ML-HSE06 predicts that V(Ag) in Ag1 Se1 Tl1 (P4/nmm) (remark: further charges may be stable) has a transition level above valence band (+1/0) of 0.0 eV.